Q: What does ML-r²SCAN+rVV10 give for monolayer SnS2 on NbC(100)?
A: The rigid work of separation is 1.09 J/m².

Q: What does ML-r²SCAN+rVV10 give for the PdBi₂/monolayer GaTe contact?
A: The rigid work of separation is 0.27 J/m².

Q: What does ML-r²SCAN+rVV10 give for the IrTe₂/monolayer Bi₂Se₃ contact?
A: The rigid work of separation is 0.29 J/m².

Task: estimate the ML-r²SCAN+rVV10 result for the Co (101̄0)/monolayer h-BN contact.
Answer: rigid work of separation 0.53 J/m²

Q: What does ML-r²SCAN+rVV10 give for the Ti (101̄0)/monolayer WSe₂ contact?
A: The rigid work of separation is 1.86 J/m².

Q: What does ML-r²SCAN+rVV10 give for the Ni (111)/monolayer SnS contact?
A: The rigid work of separation is 1.68 J/m².

Task: estimate the ML-r²SCAN+rVV10 result for the Ir (111)/monolayer MoSSe (S side down) contact.
Answer: rigid work of separation 1.41 J/m²

Task: estimate the ML-r²SCAN+rVV10 result for the TiSe₂/monolayer MoS₂ contact.
Answer: rigid work of separation 0.28 J/m²